ML estimates for known or invented materials (not simulated directly):

Li7Be4BW2N10 [R-3m, No. 166]
functional: ML-HSE
estimated band gap: 2.80 eV

Cd2Bi6Pb4Se7S8 [R-3m, No. 166]
functional: ML-HSE
estimated band gap: 0.72 eV

Li2Ag2Ge [R-3m, No. 166]
functional: ML-HSE
estimated band gap: 0.00 eV

Zr8USi6Ni14N21 [R-3m]
functional: ML-HSE
estimated band gap: 0.00 eV

Cs2Sn2ICl5 [Amm2, No. 38]
functional: ML-HSE
estimated band gap: 1.44 eV

Na2Pt2NpS6 [C2/m, No. 12]
functional: ML-HSE
estimated band gap: 2.03 eV

Ge2HfO6 [C2/m, No. 12]
functional: ML-HSE
estimated band gap: 5.41 eV

Tl9InBi2O9 [P-1, No. 2]
functional: ML-HSE
estimated band gap: 1.81 eV

EuTl7H16O16F8 [Cmc2_1, No. 36]
functional: ML-HSE
estimated band gap: 2.46 eV

Mo2GeO8 [C2221]
functional: ML-HSE
estimated band gap: 3.25 eV

Li(H3PO4)(H2PO4) [P2_1/c, No. 14]
functional: ML-HSE
estimated band gap: 7.94 eV

Ba2Li2AcLaS6 [P21/m]
functional: ML-HSE
estimated band gap: 2.79 eV